Estimated by a model fitted to DFT

Within surrogate r2SCAN+rVV10, a film of V₂AlC(0001) on YAlO₃(100) (remark: this method failed a lab check: work of separation) is found to have an interface separation energy of 2.25 J/m². Within surrogate r2SCAN+rVV10, a film of VRh₃(111) on Ca(100) is found to have an interface separation energy of 2.56 J/m². Within surrogate r2SCAN+rVV10, a film of Co₂MnSn(100) on Pr₂O₂S(0001) (remark: this method failed a lab check: work of separation) is found to have an interface separation energy of 1.86 J/m². a film of PdTe₂(0001) on TaAs(001) was studied in surrogate r2SCAN+rVV10, where its interface separation energy equals 2.41 J/m². a film of 1T'-MoTe₂(001) on Cs₂GeF₆(111) was studied in surrogate r2SCAN+rVV10 (remark: this method failed a lab check: work of separation), where its interface separation energy equals 0.18 J/m². Within surrogate r2SCAN+rVV10, a film of Mo₃Si(110) on InGaAs₂(100) [zincblende (110)] (remark: this method failed a lab check: work of separation) is found to have an interface separation energy of 3.28 J/m². a film of Pt₃Ge(101) on hexagonal La(0001) was studied in surrogate r2SCAN+rVV10, where its interface separation energy equals 3.81 J/m². a film of BaPd(111) on ScB₂(11-20) was studied in surrogate r2SCAN+rVV10, where its interface separation energy equals 2.07 J/m². Pm-3m MgAu(110) on P42/mnm SnO2(101) was studied in surrogate r2SCAN+rVV10 (remark: this method failed a lab check: work of separation), where its interface separation energy equals 2.4 J/m². Within surrogate r2SCAN+rVV10, a film of Pd₃S(001) on TiGa₃(101) is found to have an interface separation energy of 3.12 J/m². a film of SrCl₂(111) on SnS₂(0001) was studied in surrogate r2SCAN+rVV10, where its interface separation energy equals 0.17 J/m². Within surrogate r2SCAN+rVV10, a film of YF₃(010) on FeSi(110) is found to have an interface separation energy of 0.38 J/m². Within surrogate r2SCAN+rVV10, a film of LiZn(100) on CdSnAs₂(100) (remark: this method failed a lab check: work of separation) is found to have an interface separation energy of 1.41 J/m². a film of Ta₃B₂(100) on TaC(100) was studied in surrogate r2SCAN+rVV10, where its interface separation energy equals 4.35 J/m². a film of TbMg(100) on YScO₃(100) was studied in surrogate r2SCAN+rVV10 (remark: this method failed a lab check: work of separation), where its interface separation energy equals 1.86 J/m². Within surrogate r2SCAN+rVV10, P-3m1 Sc2C(0001) on Fm-3m SrCl2(111) (remark: this method failed a lab check: work of separation) is found to have an interface separation energy of 0.7 J/m². Fd-3m SrPd2(100) on Cmcm BaZnOS(010) was studied in surrogate r2SCAN+rVV10 (remark: this method failed a lab check: work of separation), where its interface separation energy equals 1.1 J/m². Within surrogate r2SCAN+rVV10, a film of V₃B₄(112) on Cu(111) is found to have an interface separation energy of 3.39 J/m². a film of Rh(111) on NdHg(111) was studied in surrogate r2SCAN+rVV10, where its interface separation energy equals 3.57 J/m². P63/mmc Nb4AlC3(0001) on I41/a CaMoO4(101) was studied in surrogate r2SCAN+rVV10 (remark: this method failed a lab check: work of separation), where its interface separation energy equals 1.75 J/m². Within surrogate r2SCAN+rVV10, C2/m CoGe(001) on P-6m2 ZrTe(10-10) is found to have an interface separation energy of 1.84 J/m². Within surrogate r2SCAN+rVV10, a film of CoSi(100) on AlO₂H(100) (remark: this method failed a lab check: work of separation) is found to have an interface separation energy of 0.62 J/m². Within surrogate r2SCAN+rVV10, a film of 6H SiC(0001)A on B₆P(0001) is found to have an interface separation energy of 4.29 J/m². a film of tetragonal MoO₂(100) on BaMoO₃(100) was studied in surrogate r2SCAN+rVV10, where its interface separation energy equals 1.75 J/m².